Values estimated by a neural network.

amorphous aluminum tantalum hafnium oxide (Al0.69Ta0.16Hf0.15O1.735)
functional: ML-r²SCAN with HSE06's shift
remark: a learned potential made the glass; this method failed a lab check
estimated Tauc bandgap Eg: 5.12 eV

Ni2CuS4 (#31)
functional: ML-r²SCAN
rigidity modulus: 43.3 GPa

Co3NiSi8 (Pm-3m), Si migration by the interstitial mechanism, path: the easiest
functional: ML-r²SCAN on a learned potential's paths
E_mig: 1.80 eV

Ru8BiCo4Sc3 (#139)
functional: ML-r²SCAN
estimated band gap: 0.00 eV

Cu2HgSiS4(110) [Pmn2_1] on top of TiO2(101) [P4_2/mnm]
functional: ML-r²SCAN+rVV10 with HSE06 band edges
valence band offset (Cu2HgSiS4 relative to TiO2): 1.98 eV

AgAl3As2Se2 (Fmm2)
functional: ML-r²SCAN+rVV10
static relative permittivity: 9.3

InPaLiNaAsSe4 (#4)
functional: ML-r²SCAN+rVV10
electron effective mass: 4.4 m_e

AgIO4 (#88)
functional: ML-r²SCAN
hole effective mass mp*: 4.4 m_e

NbSc11Pr6O28 (#5)
functional: ML-r²SCAN
rigidity modulus: 72 GPa

junction between Zn0.9375Mg0.0625Te and In0.75Ga0.25As0.625Sb0.375 grown on GaSb(110)
functional: ML-HSE06 + spin-orbit coupling
remark: this method failed a lab check
valence band offset (Zn0.9375Mg0.0625Te relative to In0.75Ga0.25As0.625Sb0.375): -0.50 eV

CrScF6(110) surface (#225), from the bulk band edges
functional: ML-HSE
ionization potential: 10.54 eV

ZrO2(001) [P4_2/nmc] on top of PtO(100) [Fm-3m]
functional: ML-r²SCAN+rVV10 with HSE06 band edges
valence band offset (ZrO2 relative to PtO): -2.75 eV

ScLiCsCl6 (#5)
functional: ML-HSE
estimated band gap: 2.02 eV

Cd2HgSrF8 (#47)
functional: ML-r²SCAN
hole effective mass mp*: 4.4 m_e

ZnYO4B(001) surface (#62)
functional: ML-r²SCAN
E_surf: 0.84 J/m^2

Pnma NdScO3(101) on Fd-3m Ge(100)
functional: ML-r²SCAN+rVV10 with HSE06 band edges
remark: 4f levels left out
valence band offset (NdScO3 relative to Ge): -3.42 eV